| Compound | Space group | System | Method | Remark | Formation energy with the Fermi level at midgap [eV] |
|---|---|---|---|---|---|
| Zn₂SnSiP₄ | I4̄ | antisite Sn on the Zn sublattice, in the growth that favours it most | ML-r2SCAN with HSE06 band edges | further charges may be stable | 0.97 |